According to ML-r²SCAN with hybrid band edges, B0.8Ti0.2O1.16Al0.29/GaN (remark: a learned potential made the glass; this method failed a lab check) has a conduction band discontinuity (B0.8Ti0.2O1.16Al0.29 minus GaN) of 2.74 eV.
According to ML-r²SCAN, the W host with I solute at T = 750 K has a Gibbs energy of GB segregation of -2.34 eV.
According to ML-r²SCAN, MgOsSe4 in Pna2_1 has a hole effective mass mh* of 1.20 m0.
At the ML-r²SCAN+rVV10 with HSE06 band edges level, Cu2S(101) with a Pd(100) overlayer (remark: this method failed a lab check) shows a ΦBn of 0.68 eV.
According to ML-HSE06 + spin-orbit coupling, Al0.3125Ga0.6875As0.4375Sb0.5625/Hg0.25Cd0.75S0.375Se0.625, (001) orientation, at the in-plane lattice constant of Zn0.625Cd0.375Se (remark: this method failed a lab check) has a valence band discontinuity ΔEv (positive if higher in Al0.3125Ga0.6875As0.4375Sb0.5625) of 1.06 eV.
According to ML-r²SCAN, the (111) surface of Sm2AlSe in Cmcm has a work function of 3.24 eV.
At the ML-HSE06 + spin-orbit coupling level, In0.125Al0.875As0.0625Sb0.9375/GaSb on InP(001) (remark: this method failed a lab check) shows a valence band discontinuity ΔEv (positive if higher in In0.125Al0.875As0.0625Sb0.9375) of -0.39 eV.
At the ML-GW (G0W0@r²SCAN) level, ZnGa2GeN4 in R3 shows a predicted E_gap of 3.30 eV.
At the ML-HSE06 level, amorphous Al46Si27La27 oxide (remark: a learned potential made the glass) shows a predicted energy gap including band tails of 5.53 eV.
According to ML-r²SCAN, the interface between crystalline Tc3Ta and HfO2 (remark: a learned potential made the glass; this method failed a lab check) has an effective workfunction Φ_eff of 4.12 eV.
At the ML-r²SCAN level, the Mg_Mn + Mn_Mg antisite pair in Mg2Mn3O8 in R-3m (charge: 0) shows an antisite pair formation energy (nearby sites) of 1.48 eV.
At the ML-r²SCAN level, the Zn_Co + Co_Zn antisite pair in Zn3Co in Pm-3m (charge: 0) shows an antisite pair formation energy (nearby sites) of 0.16 eV.
According to ML-r²SCAN, Mg3Mn3Ge2N in P4/mmm has a predicted E_gap of 0.00 eV.
At the ML-r²SCAN level, glassy Te32Ge30Se38 (remark: a learned potential made the glass) shows a total dielectric constant (electronic + ionic) of 15.0.
According to ML-r²SCAN+rVV10, amorphous In55Si37Lu8 oxide (remark: a learned potential made the glass) has a density of 5.44 g/cc.
According to an ML model of a dielectric-dependent hybrid + spin-orbit coupling, PbHfO3/SrSnO3, (001) orientation, at the in-plane lattice constant of SrTiO3 (remark: this method failed a lab check) has a conduction band discontinuity ΔEc (positive if higher in SrSnO3) of -0.04 eV.
At the ML-HSE06 + spin-orbit coupling level, In0.1875Al0.8125As0.5625Sb0.4375/Al0.6875In0.3125As, (110) orientation, at the in-plane lattice constant of GaAs (remark: this method failed a lab check) shows a conduction band discontinuity ΔEc (positive if higher in In0.3125Al0.6875As) of 0.19 eV.
According to ML-r²SCAN+rVV10, glassy In5Sb9Y61Se25 (remark: a learned potential made the glass) has a density of 5.20 g/cc.
At the ML-r²SCAN level, Ni3Be2Sn2 in R-3m shows a ΔEf of -0.21 eV atom⁻¹.
According to ML-r²SCAN, Sr3YAl8 in R3m has a bulk modulus K of 59 GPa.
According to ML-r²SCAN, Ti3Ni2Au in P-3m1 has a plasma energy of 3.14 eV.
According to ML-r²SCAN, the (001) face of TaOsAlGe in P4/nmm has a γ_surf of 1.27 J m⁻².
According to ML-r²SCAN, Sr2Al2Ge2P in C2/m has a predicted E_gap of 0.00 eV.
According to ML-r²SCAN+rVV10, BL NiAsS (remark: this method failed a lab check) has a reversible work of separation per unit interface area of 0.495 J m⁻².